Task: estimate the ML-r²SCAN+rVV10 result for melt-quenched amorphous 83SiO2·12.9Li2O·4.1B2O3 (remark: a learned potential made the glass).
Answer: dens. 2.25 g/cm3

Q: What does ML-r²SCAN+rVV10 give for Si₀.₅₆Ba₀.₃₁Al₀.₁₃OxNy glass (N/(N+O) = 0.5) (remark: a learned potential made the glass)?
A: The dens. is 3.92 g/cm3.